Machine-learning estimates, not calculations

We ran ML-estimated r2SCAN+rVV10 on R-3m NaN3(01-12) on R3m GeTe(11-20) and found that its work of separation is 0.26 J m⁻².

We ran ML-estimated r2SCAN+rVV10 on P4/mmm CoPt(001) on R-3m Y2C(0001) and found that its work of separation is 3.96 J m⁻².

When hexagonal BaAgP(10-10) covered by antifluorite Ir₂P(100) is calculated with ML-estimated r2SCAN+rVV10 (remark: this method failed a lab check: work of separation), the work of separation is 2.58 J m⁻².

We ran ML-estimated r2SCAN+rVV10 on rhombohedral RbSmO₂(10-11) covered by trigonal HfS₂(0001) and found that its work of separation is 0.41 J m⁻².

When cubic CdS(100) covered by cubic GaAs(110) is calculated with ML-estimated r2SCAN+rVV10, the work of separation is 1.05 J m⁻².

We ran ML-estimated r2SCAN+rVV10 on hexagonal Zr(10-10) covered by orthorhombic Ru₅Si₃(010) and found that its work of separation is 4.74 J m⁻².

When tetragonal BiOCl(001) covered by hexagonal K₃As(10-11) is calculated with ML-estimated r2SCAN+rVV10, the work of separation is 0.5 J m⁻².

We ran ML-estimated r2SCAN+rVV10 on Fdd2 Sr3As4(110) on P42/ncm AuI(001) and found that its work of separation is 0.34 J m⁻².

We ran ML-estimated r2SCAN+rVV10 on orthorhombic SrBi₂Ta₂O₉(110) covered by orthorhombic Pd₇Se₄(110) (remark: this method failed a lab check: work of separation) and found that its work of separation is 1.1 J m⁻².

We ran ML-estimated r2SCAN+rVV10 on the Ce(111)/Zr-terminated CaZrO₃(010) interface (remark: this method failed a lab check: a work of adhesion's change between two substrates) and found that its work of separation is 1.75 J m⁻².

When hexagonal Ru(0001) covered by tetragonal YB₄(001) is calculated with ML-estimated r2SCAN+rVV10, the work of separation is 3.27 J m⁻².

We ran ML-estimated r2SCAN+rVV10 on Pm-3m TmMg(100) on Cmcm CrB(010) and found that its work of separation is 3.76 J m⁻².

We ran ML-estimated r2SCAN+rVV10 on tetragonal Sr₄As₂O(001) covered by trirutile MgSb₂O₆(001) and found that its work of separation is 2.61 J m⁻².

When cubic NaBr(100) covered by rock-salt LaBi(100) is calculated with ML-estimated r2SCAN+rVV10 (remark: this method failed a lab check: work of separation), the work of separation is 0.27 J m⁻².

We ran ML-estimated r2SCAN+rVV10 on rhombohedral Bi₂GeTe₄(0001) covered by hexagonal Pd₂Si(0001) (remark: this method failed a lab check: work of separation) and found that its work of separation is 0.97 J m⁻².

We ran ML-estimated r2SCAN+rVV10 on trigonal TiTe₂(0001) covered by fcc Ac(111) and found that its work of separation is 1.59 J m⁻².

We ran ML-estimated r2SCAN+rVV10 on orthorhombic KAs(001) covered by orthorhombic CrB(010) (remark: this method failed a lab check: work of separation) and found that its work of separation is 0.81 J m⁻².

When Pnma Co2Si(001) on Pm-3m ThRh3(111) is calculated with ML-estimated r2SCAN+rVV10, the work of separation is 4.02 J m⁻².

We ran ML-estimated r2SCAN+rVV10 on cubic YMg(110) covered by fcc Al(100) and found that its work of separation is 2.27 J m⁻².

When Cmce Ga(111) on P-3m1 SrMg2As2(0001) is calculated with ML-estimated r2SCAN+rVV10 (remark: this method failed a lab check: work of separation), the work of separation is 1.04 J m⁻².

We ran ML-estimated r2SCAN+rVV10 on P4/nmm LaCuOSe(100) on Fm-3m Na2Te(110) and found that its work of separation is 0.58 J m⁻².

When Pnma SrRuO3(010) on I4/mmm SrGa4(101) is calculated with ML-estimated r2SCAN+rVV10, the work of separation is 2.39 J m⁻².

When Fm-3m SrO(100) on P-4m2 HgCdTe2(100) [zincblende (110)] is calculated with ML-estimated r2SCAN+rVV10, the work of separation is 0.43 J m⁻².

We ran ML-estimated r2SCAN+rVV10 on hexagonal La(0001) covered by α2-Ti₃Al(0001) and found that its work of separation is 2.65 J m⁻².

We ran ML-estimated r2SCAN+rVV10 on Pnma TiSi(001) on P63/mmc WS2(0001) (remark: this method failed a lab check: work of separation) and found that its work of separation is 0.57 J m⁻².

We ran ML-estimated r2SCAN+rVV10 on orthorhombic Cs₂P₃(100) covered by tetragonal V₃B₂(110) (remark: this method failed a lab check: work of separation) and found that its work of separation is 2.16 J m⁻².

We ran ML-estimated r2SCAN+rVV10 on trigonal Hf₂N₂S(0001) covered by fcc Th(111) (remark: this method failed a lab check: work of separation) and found that its work of separation is 2.73 J m⁻².

We ran ML-estimated r2SCAN+rVV10 on tetragonal TeO₂(100) covered by β-Ta₂N(10-10) (remark: this method failed a lab check: work of separation) and found that its work of separation is 3.75 J m⁻².

When the Pb(111)/YSi(010) interface is calculated with ML-estimated r2SCAN+rVV10 (remark: this method has passed no lab check, and failed one on pairs that react), the work of separation is 1.35 J m⁻².

When hexagonal LaSeF(10-12) covered by hexagonal Hf(10-11) is calculated with ML-estimated r2SCAN+rVV10 (remark: this method failed a lab check: work of separation), the work of separation is 1.95 J m⁻².

When cubic CsPbF₃(100) covered by tetragonal TiAl(101) is calculated with ML-estimated r2SCAN+rVV10 (remark: this method failed a lab check: work of separation), the work of separation is 1.13 J m⁻².

We ran ML-estimated r2SCAN+rVV10 on bcc Li(100) covered by tetragonal Ti₅Si₄(001) and found that its work of separation is 1.97 J m⁻².